The following values are all machine-learning estimates of the named functional's results, rather than calculations or measurements. Some random noise has been added.

Applied to the CuZn(110)/FeSi-type CoSi(110) interface with 8.3e14 atoms/cm² of fluorine (remark: this method has passed no lab check, and failed one on pairs that react), surrogate r2SCAN+rVV10 gives the relaxed work of adhesion as 0.6 J/m².
For the selenium–aluminum complex (Se_Ge–Al_Ge) in diamond-cubic Ge (Fd-3m), the surrogate HSE06 binding energy of the complex for neutral pair from neutral constituents (energy released on pairing) is about 2.0 eV.
In surrogate r2SCAN, the interfacial segregation energy (energy at the preferred interface site, taking the semiconductor interior as zero) associated with the TiSi/SiGe(001) heterointerface hosting one nickel atom in an interstitial position (remark: an idealized interface) is -2.40 eV.
In surrogate r2SCAN, the interfacial dopant segregation energy associated with an interstitial molybdenum atom located at the Si(001)/TiAl2 boundary (remark: an idealized interface) is -2.13 eV.
Property: work of separation (relaxed separated slabs minus the joined interface, per unit area, with the impurity on its preferred side); system: an overlayer of Bi(0001) on monoclinic tungsten trioxide-type WO3(001) with 6.5 atoms of fluorine per square nanometre at the buried interface (remark: this method failed a lab check: a work of adhesion's change between two substrates); surrogate r2SCAN+rVV10 value: about 0.8 J/m².
Note that the surrogate HSE06 binding energy of the complex (> 0 is attractive) for neutral pair from neutral constituents for a vacancy of Ge next to interstitial O in zinc-blende SiGe (F-43m, an ordered alloy) is 1.99 eV.
For the Eb (neutral defects, > 0 is attractive) of a vacancy of Ge next to Ag on Ge's site in alpha-quartz GeO2 (P3121), surrogate HSE06 yields 3.7 eV.
Method: surrogate r2SCAN; property: work of separation (relaxed separated slabs minus the joined interface, per unit area, with the impurity on its preferred side); structure: Mo(110) on rock salt-type ZrN(110) with a sheet density of 6.8e14 oxygen atoms per cm² between them (remark: not checked against measurements); value: 1.30 J/m².
Here the separation energy per unit area (after relaxation, impurity kept on the side that minimizes the energy) for an interface holding an amount of carbon equivalent to 0.92 ML between Ag(111) and Ta-terminated TaN(0001) (ε-TaN type) (remark: this method has passed no lab check, and failed one on pairs that react) is given by surrogate r2SCAN+rVV10 as 1.39 J/m².
The surrogate HSE06 result for the binding energy (positive if they attract) (between neutral defects) of the complex formed by a Sc dopant on a Sn site and the S interstitial in cassiterite (SnO₂) is about 1.4 eV.
Next is one zinc atom adsorbed on the sheet next to phosphorus on the W sublattice in WS2 monolayer, where surrogate HSE06 puts the binding energy (drop in energy from two distant neutral defects to one neutral pair) at 3.58 eV.
[surrogate r2SCAN] The interfacial segregation energy for CaGe (CrB type) on Si(001) with the boron-on-Si substitution at the interface (remark: an idealized interface) is about -0.4 eV.
In surrogate HSE06, the binding energy (positive if they attract) (between neutral defects) associated with interstitial Ag next to interstitial Ni in rhombohedral LaAlO3 (R-3c) is 0.4 eV.
As for one gold atom in an interstitial position bound to a vacancy whose nearest neighbours include three In in diamond cubic silicon (remark: all defects neutral), the stepwise interstitial binding energy with surrogate HSE06 comes out at about 3.1 eV.
For a system consisting of TiN(001) deposited over chlorine at a dose of 3.7e14 cm^-2 on rhombohedral perovskite-type LaAlO3(11-20) (remark: this method failed a lab check: a work of adhesion's change between two substrates), the surrogate r2SCAN+rVV10 work of separation (relaxed, with the impurity staying on whichever surface gives the lower energy) is 0.78 J/m².
In this work, the pairing energy for neutral pair from neutral constituents (positive = bound) for Pt on Si's site next to Sb on N's site in beta-Si3N4 (P63/m) at the surrogate HSE06 level is about 3.9 eV.
